Machine-learning estimates, not calculations

## β-Ga2O3 (C2/m), Nb on Ga's site next to Ti on Ga's site
ML-HSE06 results
remark: shallow levels aren't counted
(1+/2+) level relative to the valence band maximum: 3.09 eV

## monoclinic hafnium oxide, nearest-neighbor Nb_Hf–Te_O pair
ML-estimated HSE06 results
remark: shallow levels aren't counted
(3+/5+) level relative to the valence band maximum: 1.1 eV

## rhombohedral lanthanum aluminate, nearest-neighbor Ge_La–Ge_La pair
estimated HSE06 results
remark: shallow levels aren't counted
(4-/2-) level relative to the valence band maximum: 4.96 eV

## h-BN (P63/mmc), interstitial Cl next to interstitial K
ML-predicted HSE06 results
remark: shallow levels aren't counted
(1+/2+) level relative to the valence band maximum: 2.08 eV

## α-quartz silica, nearest-neighbor P_Si–Be_i pair
estimated HSE06 results
remark: shallow levels aren't counted
(1-/1+) level relative to the valence band maximum: 6.53 eV

## alpha-alumina, nearest-neighbor Cu_Al–W_Al pair
ML-estimated HSE06 results
remark: shallow levels aren't counted
(1+/2+) level relative to the valence band maximum: 2.32 eV

## beta-Si3N4 (P63/m), Ti on Si's site next to interstitial Li
ML-estimated HSE06 results
remark: shallow levels aren't counted
(1-/0) level relative to the valence band maximum: 4.51 eV

## InGaZnO4 (P2/m), Sr on Ga's site next to Y on Ga's site, an ordered alloy
ML-estimated HSE06 results
remark: shallow levels aren't counted
(0/1+) level relative to the valence band maximum: 0.48 eV

## w-aluminum nitride, nearest-neighbor Hf_Al–Co_i pair
surrogate HSE06 results
remark: shallow levels aren't counted
(0/1+) level relative to the valence band maximum: 4.37 eV

## 2H-tungsten diselenide, nearest-neighbor Be_i–O_i pair
ML-HSE06 results
remark: shallow levels aren't counted
(0/2+) level relative to the valence band maximum: 0.51 eV

## zinc-blende SiGe (F-43m), La on Ge's site next to Mg on Si's site, an ordered alloy
ML-estimated HSE06 results
remark: shallow levels aren't counted
(1-/0) level relative to the valence band maximum: 0.32 eV

## 4H-SiC (P63mc), Zn on Si's site next to interstitial C
ML-predicted HSE06 results
remark: shallow levels aren't counted
(1-/0) level relative to the valence band maximum: 2.09 eV

## baddeleyite (zirconia), nearest-neighbor Ba_Zr–Co_i pair
surrogate HSE06 results
remark: shallow levels aren't counted
(0/1+) level relative to the valence band maximum: 1.61 eV

## diamond (carbon), nearest-neighbor Ga_C–Ni_i pair
ML-estimated HSE06 results
remark: shallow levels aren't counted
(1-/0) level relative to the valence band maximum: 3.58 eV

## ZrSiO4 (I41/amd), Li on Zr's site next to Mg on Si's site
estimated HSE06 results
remark: shallow levels aren't counted
(5-/4-) level relative to the valence band maximum: 2.97 eV

## zincite (zinc oxide), nearest-neighbor La_Zn–Ni_i pair
estimated HSE06 results
remark: shallow levels aren't counted
(1+/2+) level relative to the valence band maximum: 1.7 eV

## ceria (CeO2) (Fm-3m), nearest-neighbor Be_Ce–C_O pair
surrogate HSE06 results
remark: shallow levels aren't counted
(2+/4+) level relative to the valence band maximum: 1.99 eV

## wurtzite gallium nitride (P6_3mc), nearest-neighbor Cl_i–H_i pair
surrogate HSE06 results
remark: shallow levels aren't counted
(1+/2+) level relative to the valence band maximum: 1.75 eV

## fluorite calcium fluoride, complex of copper in an interstitial position and vanadium in an interstitial position
ML-predicted HSE06 results
remark: shallow levels aren't counted
(1+/2+) level relative to the valence band maximum: 6.8 eV

## diamond-cubic germanium, nearest-neighbor Mg_Ge–v_Ge pair
ML-estimated HSE06 results
remark: shallow levels aren't counted
(2-/1-) level relative to the valence band maximum: 0.26 eV

## rutile germanium dioxide, nearest-neighbor Ti_Ge–O_i pair
ML-HSE06 results
remark: shallow levels aren't counted
(1+/2+) level relative to the valence band maximum: 0.14 eV

## sinoite (disilicon dinitride oxide), nearest-neighbor Re_Si–F_i pair
estimated HSE06 results
remark: shallow levels aren't counted
(2-/1-) level relative to the valence band maximum: 5.41 eV

## wurtzite BeO (P63mc), Hf on Be's site next to La on Be's site
estimated HSE06 results
remark: shallow levels aren't counted
(1-/0) level relative to the valence band maximum: 7.68 eV

## zinc-blende InP (F-43m), As on In's site next to Ga on P's site
estimated HSE06 results
remark: shallow levels aren't counted
(1+/2+) level relative to the valence band maximum: 0.25 eV